1. CaAu8Ni2 in C2/m, #12: ML-r2SCAN meta-GGA stiffness coefficient c12 115 GPa
2. Y3Ti3PdGe2 in P-62m, #189: ML-r2SCAN meta-GGA stiffness coefficient c12 57 GPa
3. Ta5S8 in P63/mmc: ML-r2SCAN meta-GGA stiffness coefficient c12 61 GPa
4. Ba3La2Au2 in C2/m: ML-r2SCAN meta-GGA stiffness coefficient c12 15 GPa